Estimates for ideal, clean interfaces

Compound; Method; Work of separation [J/m²]
P-31m CdAs2O6(10-10) on P42/mnm ZnF2(100); ML-estimated r2SCAN+rVV10; 0.23